{"formula": "C2NbSc", "sg": "P6_3/mmc", "xc": "ML-r²SCAN", "absorption cross section per particle volume (C_abs/V) for a small sphere immersed in water, 700 to 1350 nm [μm²/μm³]": 5.73}